Estimates, from a fitted model

Columns: ML-estimated thermal conductivity [W/(cm K)]; ML-estimated Young's modulus [GPa]; ML-estimated bulk modulus [GPa]; ML-estimated formation enthalpy [eV/atom]
CrSiSe3 0.020, 55, 42.2, -0.63
Cu5Ge4H2O14 0.040, 99, 70, -1.40
MnRhS3 0.034, 106, 89, -0.71
HgGa2GeS6 0.010, 56, 41.2, -0.68
Zr6Ru7Fe16 0.14, 203, 175, -0.25
CsMo2RhS8 0.025, 31.4, 19.4, -0.72
Gd3TaO7 0.012, 195, 142, -3.66
Yb0.71Sc0.29B 0.13, 132, 104, -0.53
SnBaS3 0.010, 68, 53, -1.36
Tl4SnO4 0.011, 30.1, 25.7, -1.02
Ca5.8Sr0.2GaN5 0.026, 91, 79, -0.95
Li2ZrWO6 0.034, 177, 122, -2.77
SrTl2S2 0.012, 39.6, 27.7, -1.17
AlBiICl9 0.0058, 13.7, 10.7, -1.02
Ba2CaTe3 0.024, 48.9, 34.3, -1.97
EuCa3Sb3 (R-3) 0.016, 61, 39.8, -1.22